Machine-learning estimates, not calculations

Compound & Functional & Interfacial work of separation [J m⁻²] \\
\hline
R-3c Al2O3(0001) on Fm-3m PbS(110) & ML-estimated r2SCAN+rVV10 & 1.05 \\